Estimates for ideal, clean interfaces

1. tetragonal WO₃(001)/pyrochlore Gd₂Ti₂O₇(100) junction: estimated r2SCAN+rVV10 W_sep 1.1 J/m2
2. ZrSi2-type HfGe₂(010)/α-SrTa₂O₆(100) junction: estimated r2SCAN+rVV10 (remark: this method failed a lab check: work of separation) W_sep 1.4 J/m2
3. cubic LaMg₂(111)/TaN(101̄0) [P6̄m2] junction: estimated r2SCAN+rVV10 W_sep 2.4 J/m2
4. P63/mmc Mg(0001) on P63mc CdSe(0001)A: estimated r2SCAN+rVV10 (remark: this method failed a lab check: work of separation) W_sep 1.1 J/m2
5. Ni₂B(101) (CuAl2 structure)/Cu(001) interface: estimated r2SCAN+rVV10 (remark: this method has passed no lab check, and failed one on pairs that react) W_sep 3.9 J/m2
6. fcc Pt(111)/cubic Nb₃Ge(100) junction: estimated r2SCAN+rVV10 W_sep 5.3 J/m2
7. CsCl-type YbPd(111)/orthorhombic YGe(010) junction: estimated r2SCAN+rVV10 W_sep 2.4 J/m2
8. hexagonal AuSn(0001)/cubic K₂Se(110) junction: estimated r2SCAN+rVV10 (remark: this method failed a lab check: work of separation) W_sep 0.8 J/m2
9. cubic FeCo(110)/cubic FeNi₃(100) junction: estimated r2SCAN+rVV10 W_sep 4.8 J/m2
10. δ-Ni₂Si(001)/tetragonal HfO₂(100) junction: estimated r2SCAN+rVV10 (remark: this method failed a lab check: work of separation) W_sep 2.5 J/m2
11. orthorhombic Ru₄Si₃(001)/tetragonal Cr₅B₃(001) junction: estimated r2SCAN+rVV10 W_sep 5.3 J/m2
12. Fm-3m LaN(100) on Fd-3m Si(100): estimated r2SCAN+rVV10 W_sep 3.5 J/m2
13. body-centered tetragonal In(110)/tetragonal AgGaS₂(110) junction: estimated r2SCAN+rVV10 (remark: this method failed a lab check: work of separation) W_sep 0.7 J/m2
14. rhombohedral B₁₃C₂(0001)/perovskite NdGaO₃(110) junction: estimated r2SCAN+rVV10 (remark: this method failed a lab check: work of separation) W_sep 3.4 J/m2
15. hexagonal Ti₃Se₄(112̄0)/orthorhombic PtSi(101) junction: estimated r2SCAN+rVV10 W_sep 1 J/m2
16. cubic Nb₃Sn(100)/cubic YB₁₂(100) junction: estimated r2SCAN+rVV10 W_sep 5.1 J/m2